Estimated by a model fitted to DFT

formula	symmetry	system	theory	remark	result
tungstenite (WS2)	P63/mmc	nearest-neighbor pair of interstitial C and Mn substituting for W	ML-estimated HSE06	-	fixed-charge binding energy (q = 0) 1.1 eV
orthorhombic YF3	-	0 state of diffusing Ge interstitials	ML-predicted r2SCAN	-	migration enthalpy 0.66 eV
baddeleyite-type HfO2	-	nearest-neighbour pair of C substituting for O and the Mn-on-Hf substitution	surrogate HSE06	shallow levels aren't counted	ε(-1/-3) above the valence band maximum 3.91 eV
zinc-blende InP	F-43m	As on In's site next to La on In's site	ML-HSE06	-	binding energy (positive if they attract) (As_In(0) + La_In(0) → As_In–La_In(0)) 0.34 eV